NaZnGeO3(OH) (P212121) | ML-r2SCAN | electron polaron effective mass: 0.6 m_0
SrLaAgO2Se (P-3m1) | ML-r2SCAN+rVV10 and r2SCAN | electron polaron effective mass: 0.5 m_0
Ge2Se3S (Cm) | ML-r2SCAN+rVV10 and r2SCAN | electron polaron effective mass: 0.6 m_0
Mg4O3Te (Pm-3m) | ML-r2SCAN | electron polaron effective mass: 0.33 m_0
Zr2N2O (P-3m1) | ML-r2SCAN | electron polaron effective mass: 0.7 m_0
GeAs2S5 (Pba2) | ML-r2SCAN+rVV10 and r2SCAN | electron polaron effective mass: 0.8 m_0
Ba2In(BO3)2Cl (P21/m) | ML-r2SCAN | electron polaron effective mass: 1.2 m_0
Ca2TaN3 (Cmc21) | ML-r2SCAN | electron polaron effective mass: 1.2 m_0
Zn2Ge3O8 (P63mc) | ML-r2SCAN | electron polaron effective mass: 0.35 m_0
AuCuSc2O4 (P-6m2) | ML-r2SCAN | electron polaron effective mass: 1.2 m_0
NaPdPS4 (I4/mcm) | ML-r2SCAN | electron polaron effective mass: 0.8 m_0
In2CF2 (P-3m1) | ML-r2SCAN+rVV10 and r2SCAN | electron polaron effective mass: 0.30 m_0
WGe2Se6 (Cc) | ML-r2SCAN+rVV10 and r2SCAN | electron polaron effective mass: 1.1 m_0
Na3Ba3AlSb4 (P63mc) | ML-r2SCAN+rVV10 and r2SCAN | electron polaron effective mass: 0.5 m_0
Ca2SnO4 (P4122) | ML-r2SCAN | electron polaron effective mass: 0.6 m_0
Zn4TeSeS2 (I-42m) | ML-r2SCAN+rVV10 and r2SCAN | electron polaron effective mass: 0.17 m_0
RuO(PO4) (Pmma) | ML-r2SCAN | electron polaron effective mass: 2.1 m_0
Ca2Ge (Fm-3m) | ML-r2SCAN | electron polaron effective mass: 0.39 m_0
Na8TaNb7O24 (R3) | ML-r2SCAN | electron polaron effective mass: 5 m_0
Zn3Cd2HgS6 (Pmn21) | ML-r2SCAN | electron polaron effective mass: 0.18 m_0
ordered CaSe0.75S0.25 (Pmn21) | ML-r2SCAN+rVV10 and r2SCAN | electron polaron effective mass: 0.8 m_0
holmium orthoniobate (P2/c) | ML-r2SCAN | electron polaron effective mass: 5 m_0
distrontium titanate (Pnma) | ML-r2SCAN | electron polaron effective mass: 1.1 m_0
Na6Ca6BeGa2As10 (P4mm) | ML-r2SCAN | electron polaron effective mass: 0.5 m_0
stannous selenide (Pnma) | ML-r2SCAN+rVV10 and r2SCAN | electron polaron effective mass: 0.23 m_0
diantimony trisulfide (C2/m) | ML-r2SCAN+rVV10 and r2SCAN | electron polaron effective mass: 0.4 m_0
Nb3AlAg2Pb2O12 (P63mc) | ML-r2SCAN | electron polaron effective mass: 2.6 m_0
Y2BeS4 (Fd-3m) | ML-r2SCAN+rVV10 and r2SCAN | electron polaron effective mass: 0.4 m_0
AgCuGa2S2Se2 (C2) | ML-r2SCAN+rVV10 and r2SCAN | electron polaron effective mass: 0.13 m_0
Dy2ErSb3S9 (C2/c) | ML-r2SCAN+rVV10 and r2SCAN | electron polaron effective mass: 0.9 m_0
Mg3AsN (Pnma) | ML-r2SCAN | electron polaron effective mass: 0.4 m_0
ordered Ti0.25Zr0.75S2 (R-3m) | ML-r2SCAN+rVV10 and r2SCAN | electron polaron effective mass: 0.8 m_0